Crystal & Space group & Case & Theory & Remark & Result \\
\hline
BaTi/a-Al₂O₃ gate stack, interfacial oxygen 2 nm⁻² & - & - & ML-r²SCAN & a learned potential made the glass; this method failed a lab check & eWF 3.10 eV \\
Sr₂Ir₂Bi & C2/c, monoclinic & - & ML-r²SCAN & - & compression modulus 72 GPa \\
BaSnO₃(100) deposited on Ba₂ZnN₂(101) & - & - & ML-r²SCAN+rVV10 & this method failed a lab check & work per unit area to separate the interface into two free surfaces 2.50 J/m^2 \\
Ce₁₀Th₅Ni₁₂B₁₈C₁₅ & C222, orthorhombic & (010) surface plane & ML-r²SCAN & - & workfunction 2.90 eV \\
Mg(NO₃)₂·4H₂O & Fdd2, orthorhombic & - & ML-HSE06 & - & estimated band gap 5.79 eV \\
Pb(111) deposited on LuTaO₄(111̄) & - & - & ML-r²SCAN+rVV10 & this method failed a lab check & work per unit area to separate the interface into two free surfaces 0.42 J/m^2 \\
Ta(110) on YB-ended YB2(11−21) (aluminium diboride structure) & - & - & ML-r²SCAN+rVV10 & this method failed a lab check & reversible work per unit area to separate the interface into two free surfaces 3.89 J/m^2 \\
YSiO3F & P-62c & - & ML-r²SCAN & - & static dielectric constant 9.0 \\
MgAu₆Zn₈ & R3̄, rhombohedral & Zn–Au antisite pair, charge: 0 & ML-r²SCAN & - & formation energy of a pair of neighbouring anti-site defects 0.38 eV \\
BaTi₀.₅Ge₀.₅O₃/NaSbO₃ heterojunction grown on NaNbO₃(001) & - & - & an ML model of a dielectric-dependent hybrid+SOC & this method failed a lab check & valence band discontinuity ΔE_v (positive if higher in the first layer) 0.99 eV \\
PdSn4 on InAlAs2(001) & - & - & ML-r²SCAN with HSE06 band edges & this method failed a lab check & Schottky barrier Φ_n 0.60 eV \\
BaWO₄(101) on trigonal Pr₂O₃(0001) & - & - & ML-r²SCAN+rVV10 with HSE06 band edges & 4f levels left out & valence band discontinuity ΔE_v (positive if higher in the film) -1.39 eV \\
TiP₂ & Fddd, orthorhombic & - & ML-r²SCAN & without LO-TO splitting & top zone-centre optical mode 447 cm^-1 \\
Pt₆CuAl₅ & Immm, orthorhombic & (010) surface plane & ML-r²SCAN & - & workfunction 4.91 eV \\
ordered Rb₃Al₀.₅Ga₀.₅As₂ & P4̄n2, tetragonal & - & ML-r²SCAN+rVV10 & - & estimated band gap 0.84 eV \\
amorphous La52Hf44Pb4 oxide & - & - & ML-r²SCAN+rVV10 & a learned potential made the glass & volumetric mass density 7.65 g cm⁻³ \\
amorphous La0.6Al0.4O0.91Sb0.39 on 4H-SiC & - & - & ML-r²SCAN with hybrid band edges & a learned potential made the glass; this method failed a lab check & electron injection barrier 0.18 eV \\
Au(001)/LaAlO₃(101̄0) (rhombohedral perovskite structure) & - & - & ML-r²SCAN+rVV10 with HSE06 band edges & - & Schottky barrier Φ_n 2.44 eV \\
amorphous Si43Hf40Zr17 oxynitride with 12% N & - & - & ML-r²SCAN+rVV10 & a learned potential made the glass & E-modulus 114 GPa \\
amorphous SiO₂-TiO₂ (26 mol% TiO₂, balance SiO₂) & - & - & ML-r²SCAN & a learned potential made the glass & form. energy -2.94 eV/atom \\
Mg10Mn5Sb6Te12S6 & P21 & - & ML-r²SCAN & - & compression modulus 40.0 GPa \\
KCu₃S₂ & R3̄m, rhombohedral & (101̄7) surface plane & ML-r²SCAN+rVV10 & - & ionization potential 3.99 eV \\
MgAlNbWN₄ & Pmma, orthorhombic & Ni atom occupying a W lattice site, under the most favorable growth conditions for the defect & ML-r²SCAN with HSE06 band edges & further charges may be stable & formation energy with the Fermi level at midgap 2.69 eV \\
LiBeN & P2₁/c, monoclinic & C atom occupying a N lattice site & ML-HSE06 & further charges may be stable & donor level (+1/0) above E_v 0.64 eV \\
NaPO₃ & P1̄, triclinic & Li in an interstitial position & ML-HSE06 & further charges may be stable & donor level (+1/0) above E_v 6.33 eV \\
MgBeZn₂Ge₈O₂₀ & R3, rhombohedral & - & ML-r²SCAN+U & - & effective hole mass 6.7 m0 \\
YRhIn₃ & Pm3̄m, cubic & - & ML-r²SCAN & - & ω_p 3.45 eV \\
amorphous Si48Y30Al22 oxide & - & - & ML-r²SCAN & a learned potential made the glass & form. energy -3.24 eV/atom \\
In₂GeSb & I4̄2d, tetragonal & - & ML-HSE06 & - & estimated band gap 0.00 eV \\
LaScO3/Sr0.5Pb0.5Zr0.25Ti0.75O3 on SrTiO3(001) & - & - & an ML model of a dielectric-dependent hybrid+SOC & this method failed a lab check & valence band discontinuity ΔE_v (positive if higher in the first layer) -0.90 eV \\
ScSbO4 & C2/m & - & ML-r²SCAN & - & r2SCAN-calculated ε_inf 3.92 \\
Bi₂GaSe₂BrF₄ & P1̄, triclinic & (100) surface plane, from the bulk band edges & ML-r²SCAN+rVV10 & - & ionization potential 6.37 eV \\